ordered TbIn0.4Ga0.6Pt (P-4m2) by ML-r²SCAN -> bulk modulus B 110 GPa